Estimates, from a fitted model

For each compound: ML-estimated highest optical mode frequency [cm-1]; ML-estimated enthalpy of formation ΔH_f [eV/atom]; ML-estimated Knoop hardness [gigapascals]
Hg0.43Cd0.57Se: 200 -0.50 0.68
SbTe2 (C2/m): 170 -0.07 0.9
NiCO2: 1600 -1.07 4.6
Rb2Hg3Te4: 170 -0.57 0.68
MgTePb2Se6: 270 -0.47 1.2
Cu0.92Co1.9458Ba0.1242S4: 400 -0.56 5.0
Ba2ErBr7: 180 -2.44 0.61
In8NiRh3: 220 -0.36 4.3